Machine-learning estimates, not calculations

| crystal | method | remark | work of separation [J/m²] |
|---|---|---|---|
| VN(100)/LaCuOS(001) stack | ML-r2SCAN+rVV10 | this method failed a lab check: work of separation | 1.44 |
| Zr(0001) bonded to SrMoO₄(001) (scheelite structure) | ML-r2SCAN+rVV10 | this method failed a lab check: a work of adhesion's change between two substrates | 2.2 |
| CuS(0001)/Hf₃Al₃C₅(0001) stack | ML-r2SCAN+rVV10 | - | 2.69 |
| Ta₅N₆(101̄0)/InPO₄(011) stack | ML-r2SCAN+rVV10 | this method failed a lab check: work of separation | 2.66 |
| TbZn(111)/BaZrO₃(100) stack | ML-r2SCAN+rVV10 | this method failed a lab check: work of separation | 1.96 |
| Mo₂C(111)/MgAg(110) stack | ML-r2SCAN+rVV10 | - | 2.63 |
| TaN(101̄1) (P6̄m2)/PtCoO₂(011̄2) stack | ML-r2SCAN+rVV10 | - | 4.02 |
| YZn(110)/RuAl(100) stack | ML-r2SCAN+rVV10 | - | 4.97 |
| Pm-3m VTc(110) on P63mc BeO(11-20) | ML-r2SCAN+rVV10 | this method failed a lab check: work of separation | 1.23 |
| LaSn₃(111)/BaZnO₂(101̄0) stack | ML-r2SCAN+rVV10 | this method failed a lab check: work of separation | 1.35 |
| P6322 Ni3N(0001) on P42/mnm SnO2(101) | ML-r2SCAN+rVV10 | this method failed a lab check: work of separation | 2.45 |
| P63mc MoN(10-11) on P6/mmm LaZn5(10-10) | ML-r2SCAN+rVV10 | - | 2.78 |
| Ag₃Sn(001)/ScS(100) stack | ML-r2SCAN+rVV10 | - | 1 |
| Ni₃S₂(011̄2)/ZnCN₂(110) stack | ML-r2SCAN+rVV10 | this method failed a lab check: work of separation | 1.2 |
| Y₂BiO₂(001)/VN(100) stack | ML-r2SCAN+rVV10 | - | 1.99 |
| NiGe(001)/VIr₃(100) stack | ML-r2SCAN+rVV10 | - | 4.08 |
| Cs₂PtCl₆(110)/Ge(111) stack | ML-r2SCAN+rVV10 | - | 0.48 |
| WP₂(010)/RbCl(100) stack | ML-r2SCAN+rVV10 | this method failed a lab check: work of separation | 0.25 |
| Pm-3m Fe4N(111) on I4/mcm V5Si3(101) | ML-r2SCAN+rVV10 | - | 5 |
| LaMg₃(110)/TbHg(110) stack | ML-r2SCAN+rVV10 | - | 2.03 |
| Au(110)/Cr₂AlC(101̄0) stack | ML-r2SCAN+rVV10 | - | 2.17 |
| Sm₂O₂S(0001)/TlSbTe₂(0001) stack | ML-r2SCAN+rVV10 | - | 0.24 |
| Mo(100)/tetragonal ZrO₂(101) stack | ML-r2SCAN+rVV10 | this method failed a lab check: work of separation | 2.37 |
| Ta₂B(001)/NdN(100) stack | ML-r2SCAN+rVV10 | this method failed a lab check: work of separation | 2.81 |